A fitted model's guesses (not calculations).

Au$_3$Pd$_4$Fe$_2$ in C2/m, monoclinic; ML-r2SCAN meta-GGA; ρ$_{0λ}$ product: 12.9 ×10⁻¹⁶ Ω m²